Surrogate-model predictions

Crystal, Space group, Case, Theory, Migration barrier [eV]
garnet Al5Y3O12, Ia-3d, "Mo interstitial migration, net charge 0", ML-predicted r2SCAN meta-GGA, 1.11
zinc blende ZnS, F-43m, "Sn interstitial migration, doubly positive", ML-predicted r2SCAN meta-GGA, 1.07
zinc blende BN, F-43m, "K interstitial migration, singly positive", ML-estimated HSE06 hybrid DFT, 1.63
LaAlO3, R-3c, "Sb migration by the interstitial mechanism, rhombohedral, charge -1", surrogate r2SCAN meta-GGA, 0.95
SnO, P4/nmm, "W migration by the interstitial mechanism, tetragonal, charge +4", ML-estimated r2SCAN meta-GGA, 1.29